According to ML-r2SCAN+rVV10, Au(111) on LiNbO3(11−20) (lithium niobate structure) (remark: this method failed a lab check) has an interfacial work of separation of 0.59 J m⁻².
At the ML-r2SCAN+rVV10 level, Cd(0001) deposited on AlF3(11−20) (rhombohedral trifluoride type) (remark: this method failed a lab check) shows an interfacial work of separation of 0.22 J m⁻².
According to ML-r2SCAN+rVV10, Zn(0001) on LaOCl(001) (matlockite structure) (remark: this method failed a lab check) has an interfacial work of separation of 0.31 J m⁻².
According to ML-r2SCAN+rVV10, Ir(111) deposited on Al-terminated Ti2AlC(0001) (211 MAX type) (remark: this method failed a lab check) has an interfacial work of separation of 4.85 J m⁻².